Surrogate-model predictions for real and hypothetical materials (not first-principles results).

## Zn<sub>2</sub>TaGa intermetallic [P4/mmm]
ML-r2SCAN results
formation energy with spin-orbit coupling: -0.17 eV/atom